Rough figures, taken from calculations and perturbed at random

At the approximate HSE06 level, In on Ga's site next to a vacancy of Ga in β-Ga2O3 (remark: In_Ga–v_Ga can rearrange into a lower defect; v_Ga can rearrange into a lower defect) shows an energy released by the reaction In_Ga(0) + v_Ga(-1) → In_Ga–v_Ga(-1) of 0.71 eV.